Approximate values from a learned model for materials that may not exist

| formula | space group | method | spin polarization P of the electric current [%] |
|---|---|---|---|
| tetragonal Bi2CoSc5Sb | P4/mmm | ML-r²SCAN | 19 |